Approximate values from a learned model:

non-crystalline Ge12Se41Si22Te25; ML-r2SCAN+rVV10 (remark: a learned potential made the glass); Young's modulus: 15.3 GPa
non-crystalline In0.33W0.27Zn0.21Ca0.19O1.705; ML-r2SCAN+rVV10 (remark: a learned potential made the glass); Young's modulus: 74 GPa
non-crystalline Zr0.78Ca0.12Si0.1O1.88; ML-r2SCAN+rVV10 (remark: a learned potential made the glass); Young's modulus: 123 GPa
non-crystalline Al0.64B0.27Ge0.09O1.545; ML-r2SCAN+rVV10 (remark: a learned potential made the glass); Young's modulus: 120 GPa
amorphous Ge27Te62P11; ML-r2SCAN+rVV10 (remark: a learned potential made the glass); Young's modulus: 22.5 GPa
non-crystalline Ge33Se35Sn32; ML-r2SCAN+rVV10 (remark: a learned potential made the glass); Young's modulus: 38.2 GPa
amorphous Si48Al43Ca9 oxide; ML-r2SCAN+rVV10 (remark: a learned potential made the glass); Young's modulus: 86 GPa
a-Ge4Ni35Zr61; ML-r²SCAN (remark: a learned potential made the glass; the modulus is about 15% above a fully relaxed glass's); Young's modulus: 81 GPa
non-crystalline Al0.55Zr0.38Ti0.07O1.725; ML-r2SCAN+rVV10 (remark: a learned potential made the glass); Young's modulus: 145 GPa
non-crystalline Ti0.98Sn0.02O2; ML-r2SCAN+rVV10 (remark: a learned potential made the glass); Young's modulus: 124 GPa
amorphous Fe63Nb26Si11; ML-r²SCAN (remark: a learned potential made the glass; the modulus is about 15% above a fully relaxed glass's); Young's modulus: 148 GPa
non-crystalline Hf0.54Lu0.25La0.21O1.77; ML-r2SCAN+rVV10 (remark: a learned potential made the glass); Young's modulus: 121 GPa
non-crystalline Bi0.35Y0.33Hf0.32O1.66; ML-r2SCAN+rVV10 (remark: a learned potential made the glass); Young's modulus: 88 GPa
amorphous P10Se84Te6; ML-r2SCAN+rVV10 (remark: a learned potential made the glass); Young's modulus: 12.9 GPa
non-crystalline Zn0.53W0.21Sn0.17Ga0.09O1.635; ML-r2SCAN+rVV10 (remark: a learned potential made the glass); Young's modulus: 82 GPa
non-crystalline Al0.43Mg0.37Hf0.2O1.415; ML-r2SCAN+rVV10 (remark: a learned potential made the glass); Young's modulus: 140 GPa
non-crystalline Sn0.57Ga0.23Al0.2O1.785; ML-r2SCAN+rVV10 (remark: a learned potential made the glass); Young's modulus: 137 GPa
a-B3Co80Hf4Zr13; ML-r²SCAN (remark: a learned potential made the glass; the modulus is about 15% above a fully relaxed glass's); Young's modulus: 139 GPa
non-crystalline Mg0.59La0.41O1.205; ML-r2SCAN+rVV10 (remark: a learned potential made the glass); Young's modulus: 95 GPa
amorphous Hf64Zr30La6 oxynitride with 15% N; ML-r2SCAN+rVV10 (remark: a learned potential made the glass); Young's modulus: 145 GPa
non-crystalline Si0.95Ca0.05OxNy (N/(N+O) = 0.39); ML-r2SCAN+rVV10 (remark: a learned potential made the glass); Young's modulus: 131 GPa
non-crystalline Zr0.2S0.8; ML-r2SCAN+rVV10 (remark: a learned potential made the glass); Young's modulus: 24.8 GPa
a-B20Co39Fe41; ML-r²SCAN (remark: a learned potential made the glass; the modulus is about 15% above a fully relaxed glass's); Young's modulus: 179 GPa
non-crystalline Te0.66Nb0.34O2.17; ML-r2SCAN+rVV10 (remark: a learned potential made the glass); Young's modulus: 54 GPa
amorphous Si66B27Al7 oxide; ML-r2SCAN+rVV10 (remark: a learned potential made the glass); Young's modulus: 53 GPa
non-crystalline Sr0.64Hf0.36O1.36; ML-r2SCAN+rVV10 (remark: a learned potential made the glass); Young's modulus: 71 GPa
non-crystalline Ge35S14Se51; ML-r2SCAN+rVV10 (remark: a learned potential made the glass); Young's modulus: 17.8 GPa
amorphous Pb oxide; ML-r2SCAN+rVV10 (remark: a learned potential made the glass); Young's modulus: 29.7 GPa
amorphous La7Ag9Te84; ML-r2SCAN+rVV10 (remark: a learned potential made the glass); Young's modulus: 25.1 GPa
amorphous Sn14In15P71; ML-r2SCAN+rVV10 (remark: a learned potential made the glass); Young's modulus: 56 GPa
non-crystalline Nb0.57Si0.32Zr0.11O2.285; ML-r2SCAN+rVV10 (remark: a learned potential made the glass); Young's modulus: 66 GPa
amorphous Si65W27B8 oxide; ML-r2SCAN+rVV10 (remark: a learned potential made the glass); Young's modulus: 46.8 GPa